Estimated by a model fitted to DFT

{"compound": "scheelite-type CaZnF4 (101) on top of loellingite FeAs2 (001)", "method": "ML-predicted r2SCAN+rVV10", "work of separation [J/m²]": 0.92}
{"compound": "tetragonal Zr3Te (110) on top of cubic BaO (100)", "method": "ML-predicted r2SCAN+rVV10", "remark": "this method failed a lab check: work of separation", "work of separation [J/m²]": 1.73}
{"compound": "P-62m CaAgAs(10-10) on Cmcm DyCl3(001)", "method": "ML-predicted r2SCAN+rVV10", "work of separation [J/m²]": 0.75}
{"compound": "face-centered cubic Al (111) on top of orthorhombic YGe (010)", "method": "ML-predicted r2SCAN+rVV10", "work of separation [J/m²]": 1.82}